Approximate values from a learned model for real and hypothetical materials

We ran ML-HSE06 on Zn3GeTe6 (space group R3) and found that its predicted bandgap energy is 0.60 eV.
When CaY2Si2S8 (space group Cc, no. 9) is calculated with ML-HSE06, the predicted bandgap energy is 3.79 eV.
When Pu2UNi12Sn6 (space group Pmc21) is calculated with ML-HSE06, the predicted bandgap energy is 0.00 eV.
When CH4O2F2 (space group P2_12_12_1, no. 19) is calculated with ML-HSE06, the predicted bandgap energy is 8.63 eV.
When Li2SrPbCl6 (space group Fm-3m, no. 225) is calculated with ML-HSE06, the predicted bandgap energy is 5.28 eV.
We ran ML-HSE06 on OsSb2O7 (space group Cc) and found that its predicted bandgap energy is 1.17 eV.
We ran ML-HSE06 on Ge2Si3Se5 (space group P-1) and found that its predicted bandgap energy is 1.35 eV.
We ran ML-HSE06 on BiV6Sb3O24 (space group P-1, no. 2) and found that its predicted bandgap energy is 3.62 eV.
When AgCu3BaTeS3 (space group R3m, no. 160) is calculated with ML-HSE06, the predicted bandgap energy is 0.00 eV.
We ran ML-HSEsol on Sr3InN3 (space group I-42m, no. 121) and found that its predicted bandgap energy is 1.32 eV.
When Be3NbN3 (space group P-6m2) is calculated with ML-HSE06, the predicted bandgap energy is 1.92 eV.
When Sr3Cu2Cd2P4 (space group P-3m1, no. 164) is calculated with ML-GW (G0W0 from HSE06), the predicted bandgap energy is 0.96 eV.
When Tl2SnAt2Br4 (space group C2/m, no. 12) is calculated with ML-HSE06, the predicted bandgap energy is 1.68 eV.
When TaNbBa2O6 (space group R3) is calculated with ML-HSE06, the predicted bandgap energy is 0.61 eV.
When C10H10AgF6N4PS (space group P21212) is calculated with ML-HSE06, the predicted bandgap energy is 3.98 eV.
When Tb2Sc6ZnTe4Se9 (space group P-1) is calculated with ML-HSE06 (remark: 4f levels left out), the predicted bandgap energy is 1.40 eV.
When ThSiC2 (space group I-42d) is calculated with ML-HSE06, the predicted bandgap energy is 1.16 eV.
We ran ML-HSE06 on Ti3Mn5BeAs7H4O32 (space group P2_1/m, no. 11) and found that its predicted bandgap energy is 3.24 eV.
When CsCdBrCl2 (space group P4/mbm, no. 127) is calculated with ML-DD-RSH-CAM with spin-orbit coupling, the predicted bandgap energy is 4.60 eV.
When In3SbS4 (space group Pnma, no. 62) is calculated with ML-HSE06, the predicted bandgap energy is 1.64 eV.
When Si39AlC39As (space group P1, no. 1) is calculated with ML-HSE06, the predicted bandgap energy is 2.67 eV.
When Ag3Hf3S8 (space group I4mm) is calculated with ML-HSE06, the predicted bandgap energy is 0.00 eV.
When ScHf2Ir2PdBiSb2 (space group Imm2) is calculated with ML-HSE06, the predicted bandgap energy is 0.97 eV.
When Li12Mg3Sn2Te2W2Se17 (space group P-3, no. 147) is calculated with ML-GW (G0W0 from r2SCAN), the predicted bandgap energy is 2.19 eV.
We ran ML-HSE06 on Bi2PdHfSe6 (space group P1, no. 1) and found that its predicted bandgap energy is 0.73 eV.
When SeO (space group C2, no. 5) is calculated with ML-HSE06, the predicted bandgap energy is 2.19 eV.
We ran ML-HSE06 on Li4Ta4In2Ge3O (space group P4mm) and found that its predicted bandgap energy is 0.00 eV.
We ran ML-HSE06 on SrNi3Ge2 (space group P6/mmm, no. 191) and found that its predicted bandgap energy is 0.00 eV.
When C14H14N2O2S (space group P-1, no. 2) is calculated with ML-HSE06, the predicted bandgap energy is 3.56 eV.
When Pr4B4O11F2 (space group C2/c) is calculated with ML-HSE06 (remark: 4f levels left out), the predicted bandgap energy is 6.90 eV.
We ran ML-HSE06 on BaCu3Rh4O12 (space group Im-3) and found that its predicted bandgap energy is 0.00 eV.
We ran ML-evGW0 on CsK5Mg5Br2Cl14 (space group I4mm) and found that its predicted bandgap energy is 7.55 eV.